Estimated by a model fitted to DFT

Ca (110)/AuZn (100) stack
functional: ML-r2SCAN+rVV10
work of separation (WoS): 2.5 J/m2

Pm-3m HoTl(100) on Cmcm HfGe2(001)
functional: ML-r2SCAN+rVV10
work of separation (WoS): 2.7 J/m2

Ta₂Te₃ (201̄)/ZnGeP₂ (100) stack
functional: ML-r2SCAN+rVV10
remark: this method failed a lab check: work of separation
work of separation (WoS): 0.3 J/m2

C2/m Ni3Sn4(001) on P4/nmm PbClF(001)
functional: ML-r2SCAN+rVV10
remark: this method failed a lab check: work of separation
work of separation (WoS): 0.4 J/m2